We used a machine-learned model to estimate what the named method would give for every value below; these are not calculations or measurements. Some random noise has been added.

With exchange and correlation described by estimated r2SCAN, the dopant segregation energy (positive if the dopant prefers the semiconductor interior to every interface site) for Mn at an interstitial site at the interface between a-SnO2 and silicon (001) (remark: an idealized interface; a learned potential made the glass) is about -0.5 eV.
This section concerns the a-SiO1.22N0.52/silicon (001) interface with substitutional B on the Si site (remark: an idealized interface; a learned potential made the glass), whose segregation energy per dopant atom in estimated r2SCAN is -0.4 eV.
Within the estimated r2SCAN approximation, the interfacial segregation energy for an extra Zr atom between lattice sites in the interfacial region of nickel germanide/germanium (111) (remark: an idealized interface) takes the value -2.4 eV.
The segregation energy per dopant atom obtained with estimated r2SCAN for palladium (fcc) on germanium (001) with a single N interstitial at the interface (remark: an idealized interface) is about -1.2 eV.
